Predictions of a model fitted to DFT (not simulated directly):

| compound | space group | method | largest atomic moment [μB] |
|---|---|---|---|
| CaMnO2 | #11 | ML-r2SCAN+U | 4.2 |
| La2MnTe4 | P21 | ML-r2SCAN+rVV10 | 4.4 |